Values estimated by a neural network.

ML-r2SCAN+rVV10 run on orthorhombic BiTi8O7(010)/orthorhombic GeAsSe(001) stack (remark: this method failed a lab check) finished: ideal work of separation (W_sep) = 0.89 J/m^2
ML-r2SCAN+rVV10 run on B2 TiRe(100)/rhombohedral Ni3Se2(10-11) stack (remark: this method failed a lab check) finished: ideal work of separation (W_sep) = 3.65 J/m^2
ML-r2SCAN+rVV10 run on I41/amd BaCu2O2(001) on Fm-3m Th(111) (remark: this method failed a lab check) finished: ideal work of separation (W_sep) = 2.35 J/m^2
ML-r2SCAN+rVV10 run on tetragonal Ba2ZrO4(001)/zircon-type HfSiO4(100) stack (remark: this method failed a lab check) finished: ideal work of separation (W_sep) = 1.01 J/m^2
ML-r2SCAN+rVV10 run on cubic C(110)/PbFCl-type LaSF(001) stack (remark: this method failed a lab check) finished: ideal work of separation (W_sep) = 1.11 J/m^2
ML-r2SCAN+rVV10 run on α-Ga(111)/α-W(110) stack, coincidence cell 4 (remark: this method failed a lab check) finished: ideal work of separation (W_sep) = 3.70 J/m^2
ML-r2SCAN+rVV10 run on fcc Rh(110)/monoclinic SrNb2O6(010) stack, coincidence cell 4 (remark: this method failed a lab check) finished: ideal work of separation (W_sep) = 1.53 J/m^2
ML-r2SCAN+rVV10 run on R32 Ga7Te10(01-12) on F-43m YNiBi(110) (remark: this method failed a lab check) finished: ideal work of separation (W_sep) = 1.27 J/m^2
ML-r2SCAN+rVV10 run on hexagonal YB2(10-11)/hexagonal Hf(10-10) stack (remark: this method failed a lab check) finished: ideal work of separation (W_sep) = 3.30 J/m^2
ML-r2SCAN+rVV10 run on monoclinic Cu2GeSe3(010)/Dy2O2S(0001) (P-3m1) stack (remark: this method failed a lab check) finished: ideal work of separation (W_sep) = 0.71 J/m^2
ML-r2SCAN+rVV10 run on orthorhombic SrZrO3(010)/hexagonal WC(10-10) stack (remark: this method failed a lab check) finished: ideal work of separation (W_sep) = 1.56 J/m^2
ML-r2SCAN+rVV10 run on Pmn21 Te2SO7(010) on P63/mmc Ho(0001) (remark: this method failed a lab check) finished: ideal work of separation (W_sep) = 4.02 J/m^2
ML-r2SCAN+rVV10 run on P63/mmc Nb4AlC3(0001) on Fd-3m ZrMo2(111) (remark: this method failed a lab check) finished: ideal work of separation (W_sep) = 5.45 J/m^2
ML-r2SCAN+rVV10 run on cubic CaS(100)/cubic Ir(111) stack (remark: this method failed a lab check) finished: ideal work of separation (W_sep) = 1.54 J/m^2
ML-r2SCAN+rVV10 run on NaCl-type TbTe(100)/monoclinic CaTiSiO5(100) stack (remark: this method failed a lab check) finished: ideal work of separation (W_sep) = 0.92 J/m^2
ML-r2SCAN+rVV10 run on hexagonal TaB2(10-11)/cubic LiCl(100) stack (remark: this method failed a lab check) finished: ideal work of separation (W_sep) = 0.45 J/m^2